Surrogate-model predictions

Crystal, Symmetry, Case, Functional, Remark, Result
SiC, F-43m, "migration of interstitial W, 3C, charge +4", surrogate r2SCAN, -, energy barrier for diffusion (excluding formation) 2.6 eV
MgO, -, "Sn interstitial with charge 0, rock-salt", surrogate r2SCAN, -, diffusion barrier 0.69 eV
2H-WS2, -, complex of a H interstitial and a vanadium interstitial, surrogate HSE06, -, Eb for H_i^{-} + vanadium_i^{+} → (H_i–vanadium_i)^{0} (isolated defects minus complex) 1.79 eV
Sc2O3, Ia-3, "As_O–V_O pair with charge -1, bixbyite", ML-r2SCAN, -, migration barrier 3.19 eV
monoclinic HfO2, P21/c, Hf vacancy and Lu substituting for Hf on neighbouring sites, estimated HSE06, shallow levels aren't counted, E_C − ε(0/-1) 4.59 eV
diamond cubic Si, Fd-3m, Au replacing a Si atom next to Zn at a Si site, surrogate HSE06, shallow levels aren't counted, transition level above valence band (-1/-2) 1.11 eV
cubic InP, F-43m, S occupying one P site in the first coordination shell of W at a site normally held by In, estimated HSE06, -, binding energy (Fermi level at mid-gap) -0.03 eV
rhombohedral perovskite LaAlO3, -, Ga occupying one La site in the first coordination shell of Li at a site normally held by La, ML-predicted HSE06, -, energy gain upon Ga_La(0) + Li_La(0) → Ga_La–Li_La(0) 0.6 eV
zinc-blende AlAs, -, Cd_Al-F_i complex, estimated HSE06, -, Fermi-level-dependent binding energy at mid-gap -0.31 eV
germanium, -, Cl_Ge-Pt_Ge pair, ML-predicted HSE06, shallow levels aren't counted, ε(+1/0) above the valence band maximum 0.56 eV
wurtzite AlN, -, Li on Al's site next to Mn on Al's site, ML-HSE06, shallow levels aren't counted, thermodynamic -1/-2 level above the valence band 2.42 eV
Rh, -, "substitutional S on the Rh sublattice diffusing with a Rh vacancy, fcc", surrogate r2SCAN, -, long-range migration barrier 1.19 eV
h-BN, P63/mmc, single Fe interstitial paired with a single S atom replacing N at nearest-neighbour distance, ML-estimated HSE06, shallow levels aren't counted, location of ε(+2/+1) above the valence band edge 1.81 eV
HfZrO4, Pc, "La on Zr's site next to S on O's site, an ordered alloy", estimated HSE06, shallow levels aren't counted, position of the +3/+1 level above the VBM 1.7 eV
tetragonal SrTiO3, -, P in place of one O atom beside an In_Sr substitution, estimated HSE06, -, fixed-charge binding energy for In_Sr(+1) + P_O(+3) → In_Sr–P_O(+4) 0.7 eV
InGaZnO4, P2/m, "empty Ga lattice site immediately neighbouring one Te atom in place of a host O atom, an ordered alloy", estimated HSE06, shallow levels aren't counted, transition level above valence band (+3/+1) 1.16 eV
ZrO2, P21/c, "Se in interstitial configuration [+6], monoclinic", estimated r2SCAN, -, migration barrier 2.66 eV
anatase TiO2, -, first-neighbour pair formed by a vacancy left by a missing O atom and an extra Be atom between lattice sites, estimated HSE06, shallow levels aren't counted, thermodynamic charge transition level (+4/+2) from the valence band 3.57 eV
C, Fd-3m, C_i-Co_i pair, ML-predicted HSE06, -, energy gain upon C_i(-1) + Co_i(0) → C_i–Co_i(-1) 4.51 eV
wurtzite BeO, -, nearest-neighbour pair of Hf substituting for Be and the W_Be substitutional defect, ML-predicted HSE06, shallow levels aren't counted, +1/0 charge-state transition energy above the VBM 6.34 eV
low quartz (SiO2), -, nearest-neighbour pair of the Mg-on-Si substitution and the V_Si defect, surrogate HSE06, -, association energy for Mg_Si(-2) + v_Si(0) → Mg_Si–v_Si(-2) 2.12 eV
corundum (Al2O3), -, nearest-neighbour configuration of substitutional Fe on the Al site and the Ca-on-Al substitution, ML-HSE06, shallow levels aren't counted, energy of the 0/-1 transition below the conduction band bottom 6.35 eV
cubic CaF2, -, complex of Na substituting for Ca and Li occupying one Ca site at nearest-neighbour separation, surrogate HSE06, shallow levels aren't counted, 0/-1 level relative to the VBM 1.61 eV
β-Ga2O3, -, Al_Ga-Be_i pair, ML-predicted HSE06, shallow levels aren't counted, thermodynamic +2/0 level above the valence band 4.08 eV